Rough figures, taken from calculations and perturbed at random.

Turning to the Mo Σ13(320) GB (structure 2) with two C interstitials (sites 1 and 2), the approximate LDA (Quantum ESPRESSO, on a learned potential's structure) E<sub>seg</sub> per defect amounts to about -2.25 eV.
The approximate r2SCAN+rVV10 with HSE06 band edges data give the valence band offset E<sub>v</sub>(PtSeTe) − E<sub>v</sub>(BiI<sub>3</sub>) for BiI3 on PtSeTe (remark: this method failed a lab check: barrier for holes) as about 2.6 eV.
The approximate r2SCAN+rVV10 with HSE06 band edges barrier height Φ<sub>Bp</sub> for P4/mmm Ba2Nb5O9(001) on Pnnm PtO2(110) (remark: this method failed a lab check: a barrier's change between two metals on one substrate) is about 1.1 eV.
If approximate r2SCAN+rVV10 with HSE06 band edges is used for Pm-3m K3OI(110) on Pnma YF3(010), the resulting valence band offset E<sub>v</sub>(K<sub>3</sub>OI) − E<sub>v</sub>(YF<sub>3</sub>) is 8.12 eV.
The short answer is that the approximate DFT (r2SCAN) E<sub>rel</sub> (In site, In<sub>0.5</sub>Ga<sub>0.5</sub>As interior, main interface site = 0) for Fe_Ga or Fe_In at the In<sub>0.5</sub>Ga<sub>0.5</sub>As/InP(001) interface (1.43×10¹⁴ per cm²) is 0.16 eV.
For Cl as an interstitial at the interface of InAs on GaSb(001) (1.33×10¹⁴ per cm²), approximate DFT (r2SCAN) gives the shift of the VBO and CBO (InAs − GaSb) as about 0.2 eV.
